{"compound": "crystalline TaN/a-ZrO2 interface, with 7 interfacial O atoms per nm²", "method": "ML-r2SCAN", "remark": "a learned potential made the glass; this method failed a lab check", "effective work function [eV]": 5.11}
{"compound": "CuTc/a-HfSiO4 interface", "method": "ML-r2SCAN", "remark": "a learned potential made the glass; this method failed a lab check", "effective work function [eV]": 4.25}
{"compound": "Pd3Mg on amorphous ZrO2", "method": "ML-r2SCAN", "remark": "a learned potential made the glass; this method failed a lab check", "effective work function [eV]": 4.47}
{"compound": "crystalline Ti3Tl/a-HfO2 interface, with 7 interfacial O atoms per nm²", "method": "ML-r2SCAN", "remark": "a learned potential made the glass; this method failed a lab check", "effective work function [eV]": 3.76}
{"compound": "crystalline Al3ZrN4/a-HfO2 interface, with 4.5 interfacial O atoms per nm²", "method": "ML-r2SCAN", "remark": "a learned potential made the glass; this method failed a lab check", "effective work function [eV]": 3.86}
{"compound": "crystalline NbTiC2/a-ZrO2 interface, with 7 interfacial O atoms per nm²", "method": "ML-r2SCAN", "remark": "a learned potential made the glass; this method failed a lab check", "effective work function [eV]": 3.77}
{"compound": "crystalline Ti3ZrN4/a-ZrO2 interface, with 2 interfacial O atoms per nm²", "method": "ML-r2SCAN", "remark": "a learned potential made the glass; this method failed a lab check", "effective work function [eV]": 3.92}
{"compound": "W3Pt/a-SiO2 interface", "method": "ML-r2SCAN", "remark": "a learned potential made the glass; this method failed a lab check", "effective work function [eV]": 4.39}
{"compound": "Mo3Ta/a-Al2O3 interface, with 4.5 interfacial O atoms per nm²", "method": "ML-r2SCAN", "remark": "a learned potential made the glass; this method failed a lab check", "effective work function [eV]": 4.38}
{"compound": "Re3Hf/a-SiO2 interface", "method": "ML-r2SCAN", "remark": "a learned potential made the glass; this method failed a lab check", "effective work function [eV]": 3.94}
{"compound": "ZrSn on amorphous SiO2", "method": "ML-r2SCAN", "remark": "a learned potential made the glass; this method failed a lab check", "effective work function [eV]": 4.15}
{"compound": "crystalline ZrC/a-HfSiO4 interface, with 7 interfacial O atoms per nm²", "method": "ML-r2SCAN", "remark": "a learned potential made the glass; this method failed a lab check", "effective work function [eV]": 4.04}
{"compound": "crystalline Mo3WN4/a-Al2O3 interface", "method": "ML-r2SCAN", "remark": "a learned potential made the glass; this method failed a lab check", "effective work function [eV]": 4.26}
{"compound": "PdZn/a-Al2O3 interface", "method": "ML-r2SCAN", "remark": "a learned potential made the glass; this method failed a lab check", "effective work function [eV]": 4.17}
{"compound": "NiTc/a-Al2O3 interface, with 7 interfacial O atoms per nm²", "method": "ML-r2SCAN", "remark": "a learned potential made the glass; this method failed a lab check", "effective work function [eV]": 5.62}
{"compound": "Tl3Rh/a-ZrO2 interface", "method": "ML-r2SCAN", "remark": "a learned potential made the glass; this method failed a lab check", "effective work function [eV]": 3.93}
{"compound": "crystalline Mo/a-ZrO2 interface", "method": "ML-r2SCAN", "remark": "a learned potential made the glass; this method failed a lab check", "effective work function [eV]": 3.96}
{"compound": "Ba3Ti/a-Al2O3 interface", "method": "ML-r2SCAN", "remark": "a learned potential made the glass; this method failed a lab check", "effective work function [eV]": 3.27}
{"compound": "Ti3Zr/a-Al2O3 interface, with 4.5 interfacial O atoms per nm²", "method": "ML-r2SCAN", "remark": "a learned potential made the glass; this method failed a lab check", "effective work function [eV]": 3.67}
{"compound": "PtTa/a-HfO2 interface, with 2 interfacial O atoms per nm²", "method": "ML-r2SCAN", "remark": "a learned potential made the glass; this method failed a lab check", "effective work function [eV]": 4.21}
{"compound": "crystalline Ti3Nb/a-HfO2 interface", "method": "ML-r2SCAN", "remark": "a learned potential made the glass; this method failed a lab check", "effective work function [eV]": 3.66}
{"compound": "crystalline NiW/a-ZrO2 interface, with 4.5 interfacial O atoms per nm²", "method": "ML-r2SCAN", "remark": "a learned potential made the glass; this method failed a lab check", "effective work function [eV]": 4.38}
{"compound": "Ru3Tl on amorphous HfSiO4", "method": "ML-r2SCAN", "remark": "a learned potential made the glass; this method failed a lab check", "effective work function [eV]": 4.35}
{"compound": "largely disordered Ni3Pb on amorphous HfO2", "method": "ML-r2SCAN", "remark": "a learned potential made the glass; this method failed a lab check", "effective work function [eV]": 4.23}
{"compound": "crystalline TaVN2 on amorphous SiO2", "method": "ML-r2SCAN", "remark": "a learned potential made the glass; this method failed a lab check", "effective work function [eV]": 3.55}
{"compound": "Ta3Si on amorphous HfSiO4", "method": "ML-r2SCAN", "remark": "a learned potential made the glass; this method failed a lab check", "effective work function [eV]": 4.17}
{"compound": "crystalline Ta3WN4 on amorphous HfO2 with 7 O/nm² between them", "method": "ML-r2SCAN", "remark": "a learned potential made the glass; this method failed a lab check", "effective work function [eV]": 5.22}
{"compound": "crystalline RuV/a-Al2O3 interface", "method": "ML-r2SCAN", "remark": "a learned potential made the glass; this method failed a lab check", "effective work function [eV]": 4.37}
{"compound": "Ir3Ru/a-Al2O3 interface", "method": "ML-r2SCAN", "remark": "a learned potential made the glass; this method failed a lab check", "effective work function [eV]": 4.87}
{"compound": "PbRe/a-HfO2 interface", "method": "ML-r2SCAN", "remark": "a learned potential made the glass; this method failed a lab check", "effective work function [eV]": 4.17}
{"compound": "crystalline Ni3Ta on amorphous HfO2 with 4.5 O/nm² between them", "method": "ML-r2SCAN", "remark": "a learned potential made the glass; this method failed a lab check", "effective work function [eV]": 4.46}
{"compound": "crystalline HfCaC2 on amorphous ZrO2", "method": "ML-r2SCAN", "remark": "a learned potential made the glass; this method failed a lab check", "effective work function [eV]": 3.56}